Predictions of a model fitted to DFT for real and hypothetical materials (not simulated directly).

Crystal & Symmetry & Functional & Formation energy [eV/atom] \\
\hline
orthorhombic Cd₂La₉N₉ & Imm2 & ML-r2SCAN & -1.3 \\
monoclinic ScRuS & C2/m & ML-r2SCAN+rVV10 & -1.2 \\
rhombohedral Ti₈CoNi₃O₁₅ & R3 & ML-r2SCAN & -2.6 \\
monoclinic HgInS & C2/m & ML-r2SCAN+rVV10 & -0.4 \\